Estimates, from a fitted model

# ML-estimated band gap [eV]; ML-estimated bulk modulus [GPa]; ML-estimated melting temperature T_m [K]; ML-estimated characteristic Debye temperature [K]; ML-estimated static dielectric constant
Gd2Ti2Se2O5 1.17, 106, 1875, 350, 30.9
cadmium nitride 0.41, 112, 1177, 280, 18.9
Nd0.01Gd0.99AlO3 7.13, 196, 2300, 600, 18.9
Sn0.05Cd0.95I2 3.22, 18.2, 740, 120, 10.2
Ca0.7ZrCd0.3O3 4.87, 151, 2215, 530, 29.8
In2FeS3.7Se0.3 1.36, 54, 1336, 250, 13.4
KTc0.99S0.01O4 3.61, 21.4, 804, 240, 5.6
Co2Cu(BTe3)2 0.68, 44.6, 977, 210, 14.2
CeCd3As1.5P1.5 0.62, 60, 1300, 230, 24.3
V6Zn3Co4O24 1.66, 100, 1352, 450, 10.4
Na3FeC6N6 4.24, 22.7, 610, 270, 5.6
Tm2Cd3Si3As3P5 1.43, 73, 1359, 300, 15.1
Tl3Ta2AsSe11 1.17, 23.3, 904, 140, 17.9
Sr2ZnO3 4.15, 99, 1802, 410, 12.8
Nd0.9Tb0.1ScO3 5.52, 176, 2384, 520, 24.0
GeAg4Sb2S3.6O2.4 1.95, 36.1, 866, 180, 16.2
Eu0.4Tb0.6PO4 3.66, 133, 1743, 460, 9.6
AgPt2S4 0.82, 88, 1188, 210, 14.5
BaMgZnN2 2.05, 82, 1400, 370, 23.5
Ba2Sb2Se3O2 1.74, 35.5, 1163, 200, 34.9
K3BaTl9Te7 0.86, 19.5, 893, 110, 24.0
Na2Pb(HO)6 (space group #148) 3.56, 36.9, 704, 350, 8.7
CuK5C2ClO4 3.08, 26.7, 907, 260, 6.3
Cd2AsCl 1.71, 36.2, 975, 170, 14.2
Zn0.99Cu0.01O 3.25, 141, 2141, 420, 8.3
RbPr2AgSe4 1.70, 42.5, 1424, 200, 14.0
BaAu2Se4 (space group I41/a) 0.99, 36.5, 1004, 150, 13.4
Sr0.2Ca0.8VSi2O7 3.01, 118, 1774, 610, 9.0
Tl2TeS2.94Se0.06 1.58, 20.4, 691, 140, 32.7
Hf3Bi6W2S19 1.04, 39.1, 1246, 210, 51
Nb0.06Al9Cr1.94O22 2.99, 126, 1586, 680, 7.8
Li2Ga1.2In0.8SnS6 3.10, 33.0, 1105, 270, 9.1